Properties predicted by machine learning for possibly hypothetical materials

Q: What does ML-DFT (r2SCAN) give for Rb2SrPb(CO3)TeF2 in P-6m2?
A: The predicted band gap is 2.30 eV.

Q: What does ML-DFT (r2SCAN) give for orthorhombic Ga1 P3 Zn3 in Pmn21, #31?
A: The predicted band gap is 0.56 eV.

Task: estimate the ML-DFT (r2SCAN) result for orthorhombic Al1 K2 Pd1 Se4 in Cmcm, #63.
Answer: predicted band gap 0.00 eV

Task: estimate the ML-DFT (r2SCAN) result for tetragonal Ag1 Cu1 Ga2 La1 in P4/nmm, #129.
Answer: predicted band gap 0.00 eV

Q: What does ML-DFT (r2SCAN) give for monoclinic Ag2 Br12 Li4 O6 U3 in P2/c, #13?
A: The predicted band gap is 0.90 eV.

Task: estimate the ML-DFT (r2SCAN) result for Y3Mo2C6 in P63/m.
Answer: predicted band gap 0.00 eV

Task: estimate the ML-r²SCAN+U result for orthorhombic Mg3 Mn2 O8 in Cmce, #64.
Answer: predicted band gap 1.93 eV

Q: What does ML-DFT (r2SCAN) give for rhombohedral Ge2 La2 Ta1 in R3m, #160?
A: The predicted band gap is 0.00 eV.

Task: estimate the ML-DFT (r2SCAN) result for trigonal Hf1 Mg35 Na1 Se3 in P3m1, #156.
Answer: predicted band gap 0.00 eV

Task: estimate the ML-r²SCAN+rVV10 result for monoclinic Ag1 Sb7 in Pm, #6.
Answer: predicted band gap 0.00 eV

Task: estimate the ML-DFT (r2SCAN) result for hexagonal Eu1 H1 O2 Ti1 in P63/mmc, #194.
Answer: predicted band gap 0.00 eV

Q: What does ML-r²SCANh give for monoclinic O3 Se1 Zn1 in P21/c, #14?
A: The predicted band gap is 5.32 eV.

Task: estimate the ML-DFT (r2SCAN) result for trigonal Au1 H16 Sb1 Ti6 V6 in P-3m1, #164.
Answer: predicted band gap 0.00 eV

Q: What does ML-DFT (r2SCAN) give for orthorhombic Ca1 Pt5 Si2 in Immm, #71?
A: The predicted band gap is 0.00 eV.

Q: What does ML-DFT (r2SCAN) give for monoclinic La4 N5 Y1 in P21, #4?
A: The predicted band gap is 0.64 eV.

Q: What does ML-DFT (r2SCAN) give for tetragonal Au9 Hg1 Mg2 in P4/mmm, #123?
A: The predicted band gap is 0.00 eV.